## interface of ZnS₀.₁₂₅Se₀.₈₇₅ with Zn₀.₄₃₇₅Cd₀.₅₆₂₅S₀.₆₈₇₅Se₀.₃₁₂₅ on GaP(001)
ML-HSE06 with spin–orbit coupling results
remark: this method failed a lab check
electron barrier from the first layer into the second: -0.6 eV

## interface of Si₀.₂₁₈₇₅Ge₀.₇₈₁₂₅ with Si₀.₀₆₂₅Ge₀.₉₃₇₅ on Si₀.₉₆₈₇₅Sn₀.₀₃₁₂₅(001)
ML-HSE06 with spin–orbit coupling results
remark: this method failed a lab check
electron barrier from the first layer into the second: 0.1 eV

## interface of Ge with Si₀.₅₉₃₇₅Ge₀.₂₈₁₂₅Sn₀.₁₂₅ on Si₀.₇₅Ge₀.₂₅(110)
ML-HSE06 with spin–orbit coupling results
remark: this method failed a lab check
electron barrier from the first layer into the second: -0.3 eV

## Si0.03125Ge0.96875/Si0.71875Ge0.28125 on Si0.25Ge0.75(001)
ML-HSE06 with spin–orbit coupling results
remark: this method failed a lab check
electron barrier from the first layer into the second: -0.5 eV

## Si0.0625Ge0.9375/Hg0.0625Mg0.9375Se0.875S0.125 on Ge(110)
ML-HSE06 with spin–orbit coupling results
remark: this method failed a lab check
electron barrier from the first layer into the second: 0.2 eV

## interface of In₀.₈₇₅Ga₀.₁₂₅As with In₀.₃₁₂₅Al₀.₆₈₇₅As on In₀.₂₅Ga₀.₇₅Sb(001)
ML-HSE06 with spin–orbit coupling results
remark: this method failed a lab check
electron barrier from the first layer into the second: 0.8 eV

## interface of In₀.₆₈₇₅Ga₀.₃₁₂₅As with In₀.₁₈₇₅Ga₀.₈₁₂₅Sb on InAs(001)
ML-HSE06 with spin–orbit coupling results
remark: this method failed a lab check
electron barrier from the first layer into the second: 0.8 eV

## GaSb/Zn0.1875Cd0.8125Se on InP(001)
ML-HSE06 with spin–orbit coupling results
remark: this method failed a lab check
electron barrier from the first layer into the second: -0.8 eV